{"compound": "Bi2Ag2ZrBa", "space_group": "Immm, orthorhombic", "method": "ML-r²SCAN+rVV10", "bulk modulus divided by modulus of rigidity": 2.46}
{"compound": "Ni2Pd4O", "space_group": "Fd-3m, cubic", "method": "ML-DFT (r2SCAN)", "bulk modulus divided by modulus of rigidity": 3.77}
{"compound": "RaBa2Se2S", "space_group": "P21/m, monoclinic", "method": "ML-r²SCAN+rVV10", "bulk modulus divided by modulus of rigidity": 1.80}
{"compound": "Mg4Ca3As5", "space_group": "I4mm, tetragonal", "method": "ML-r²SCAN+rVV10", "bulk modulus divided by modulus of rigidity": 1.57}